Estimated by a model fitted to DFT

Formula & Space group & Case & Theory & Migration barrier [eV] \\
\hline
ZrO2 & P4_2/nmc & interstitial chromium diffusion, tetragonal, 2+ charge state & surrogate DFT-HSE06 & 2.31 \\
Si3N4 & P6_3/m & interstitial manganese diffusion, β-phase, 1+ charge state & ML-estimated DFT-HSE06 & 0.2 \\
TiN & - & migration of the Zn_N–Vac_N pair & surrogate DFT-r2SCAN & 3.45 \\
BeO & P6_3mc & interstitial sulfur diffusion, wurtzite, 2- charge state & ML-DFT-r2SCAN & 2.33 \\
AlN & - & interstitial tantalum diffusion, 3+ charge state & ML-predicted DFT-r2SCAN & 1.92 \\
Al2O3 & C2/m & interstitial tantalum diffusion, θ-phase, 1+ charge state & surrogate DFT-r2SCAN & 1.05 \\
SiO2 & P3221 & H migration by the interstitial mechanism, α-quartz, charge +1 & estimated DFT-r2SCAN & 0.51 \\
GaSb & F-43m & B migration by the vacancy mechanism, zinc-blende, on Ga's site, paired with a vacancy of Ga, charge +1 & ML-DFT-r2SCAN & 2.06 \\
ZrSiO4 & I41/amd & N migration by the interstitial mechanism, zircon-type, charge +1 & ML-estimated DFT-r2SCAN & 1.8 \\
InGaZnO4 & P2/m & interstitial cobalt diffusion, ordered crystalline, 1+ charge state & ML-DFT-HSE06 & 0.53 \\
C & Fd-3m & interstitial sulfur diffusion, diamond-cubic, 2- charge state & estimated DFT-r2SCAN & 3.66 \\
SiC & P63mc & In migration by the interstitial mechanism, 4H, charge +1 & ML-estimated DFT-r2SCAN & 2.24 \\
ZnS & F-43m & migration of the F_S–Vac_S pair, zinc-blende, 1+ charge state & estimated DFT-HSE06 & 2.58 \\
TiO2 & I41/amd & Y migration by the vacancy mechanism, anatase, on Ti's site, paired with a vacancy of Ti, charge -5 & surrogate DFT-r2SCAN & 2.26 \\
LiTaO3 & R3c & Ge migration by the interstitial mechanism, rhombohedral, charge +4 & estimated DFT-r2SCAN & 2.46 \\
CaF2 & Fm-3m & migration of the Zr_Ca–Vac_Ca pair, fluorite-type, neutral charge state & ML-predicted DFT-HSE06 & 2.85 \\
GaP & F-43m & Pd migration by the interstitial mechanism, zinc-blende, charge +2 & estimated DFT-r2SCAN & 0.93 \\
Si2N2O & Cmc2_1 & interstitial selenium diffusion, orthorhombic, neutral charge state & ML-predicted DFT-r2SCAN & 0.7 \\
TaN & P-6m2 & migration of the La_N–Vac_N pair, WC-type & ML-DFT-r2SCAN & 4.99 \\
CdTe & - & migration of the Si_Cd–Vac_Cd pair, neutral charge state & ML-DFT-r2SCAN & 1.98 \\
GeO2 & P4_2/mnm & interstitial boron diffusion, rutile, 1+ charge state & ML-DFT-r2SCAN & 1.6 \\
In2O3 & Ia-3 & interstitial hydrogen diffusion, bixbyite, 1+ charge state & surrogate DFT-HSE06 & 0.95 \\
SnO2 & P42/mnm & Ge migration by the interstitial mechanism, rutile, charge +2 & ML-DFT-r2SCAN & 0.82 \\
Ag & - & migration of the Mo_Ag–Vac_Ag pair & surrogate DFT-r2SCAN & 0.71 \\